Within ML-r²SCAN+rVV10 with HSE06 band edges, a rock-salt MgO(100)/hexagonal LaBr3(11-20) junction is found to have a VBO (film relative to the substrate) of 1.69 eV. Ca2PaCeO8 in Cmmm, No. 65 was studied in ML-r2SCAN meta-GGA, where its average electron effective mass equals 27.3 m0.